Compound  Space group  Case  Theory  Result
TlMnAs$_3$S$_6$(10$\bar{1}$0) slab  P31c, No. 159  -  ML-DFT (r2SCAN)  r2SCAN-calculated nitrogen adsorption energy ΔE_N 1.7 eV
SrZrZn$_4$(21$\bar{3}$0) slab  P6/mmm, No. 191  -  ML-DFT (r2SCAN)  r2SCAN-calculated hydrogen adsorption energy ΔE_H -0.7 eV
MnNiAl$_{12}$(102) slab  Amm2, No. 38  -  an ML model of the study of adsorption in HSE06+D4 (starting from r2SCAN's structures)  ΔE$_{ads}$(CO) at the HSE06-D4 level -1.6 eV
Ca3In4Al2  C2/m  (101) surface  ML-DFT (r2SCAN)  r2SCAN-calculated oxygen adsorption energy ΔE_O -2.0 eV
Pd$_3$Ir$_2$Ga$_6$(10$\bar{1}$0) slab  P$\bar{3}$m1, No. 164  -  an ML model of the study of adsorption in HSE06 (starting from r2SCAN's structures)  E$_{ad}$ of H using HSE06 -0.3 eV
Zn$_{20}$Sb$_7$(01$\bar{1}$2) slab  R$\bar{3}$, No. 148  -  an ML model of the study of adsorption in HSE06+D4 (starting from r2SCAN's structures)  ΔE$_{ads}$(CO) at the HSE06-D4 level -0.4 eV
Y2HfRh4Ir  I4/mmm  (100) surface  ML-DFT (r2SCAN)  adsorption energy of OH calculated with the r²SCAN functional -1.8 eV
WGa$_{26}$As$_{27}$(111) slab  F$\bar{4}$3m, No. 216  -  an ML model of the study of adsorption in HSE06 (starting from r2SCAN's structures)  E$_{ads}$ of CO (HSE06) -0.9 eV
TmCrP(001) slab  Pnma, No. 62  -  ML-RPBE  ΔE_H (RPBE) -0.9 eV
Y$_2$FeSn$_2$(20$\bar{1}$) slab  C2/m, No. 12  -  an ML model of the study of adsorption in HSE06 (starting from r2SCAN's structures)  E$_{ad}$ of H using HSE06 -0.3 eV
C26H26O2N10Te14  P-1  (001) surface  ML-DFT (r2SCAN)  r2SCAN-calculated hydrogen adsorption energy ΔE_H 0.3 eV
beta-WP$_2$(331) slab  -  -  ML-RPBE  energy of adsorption of HCOO (GGA-RPBE) -1.1 eV
AuGaAl(101) slab  Fddd, No. 70  -  ML-DFT (r2SCAN)  r2SCAN-calculated hydrogen adsorption energy ΔE_H -0.2 eV
Pd$_3$VTe$_4$(021) slab  Cmm2, No. 35  -  an ML model of the study of adsorption in HSE06 (starting from r2SCAN's structures)  E$_{ad}$ of O using HSE06 1.2 eV
Mg2Ta2O7  C2/m  (110) surface  ML-RPBE  ΔE_O (RPBE) 2.7 eV
MnPd$_6$Pt(211) slab  Fm$\bar{3}$m, No. 225  -  ML-RPBE  ΔE_H (RPBE) -0.4 eV